Estimates, from a fitted model

Columns: ML-estimated bulk modulus K [gigapascals]; ML-estimated energy of formation [eV per atom]; ML-estimated linear thermal expansion coefficient [ppm/K]; ML-estimated thermal conductivity [W m⁻¹ K⁻¹]
LiAl0.35Ga0.65 is 50 -0.31 24.8 18.0
Ti2AlO0.82N0.18 is 160 -1.5 10.2 10.0
Nb2W2O11 is 54 -2.5 4.0 3.38
La2NBr is 74 -1.8 13.4 14.6
BeCu4Au2C4 is 100 0.35 11.7 9.3
YFe4Li12 (Im-3, #204) is 29 0.08 27.4 14.2
YbCd2Bi2 is 43 -0.39 16.4 1.95
ordered K0.5Na1.5RhO3 is 74 -1.4 19.6 2.83
Zr0.6Nb0.4H1.96 is 130 -0.48 9.5 26.3
NaVH2S2F4 is 22 -1.9 24.9 1.35
CsSmNb2O7 is 90 -3.1 10.5 1.08
VTe0.08HoO3.92 is 140 -3.1 4.7 6.6
K6Br4O is 17 -1.8 33.2 0.97
O2Sm is 170 -3.3 11.2 4.98
Mg2N is 80 -0.71 14.5 60
Sc2Ti2O7 is 200 -3.6 9.3 3.24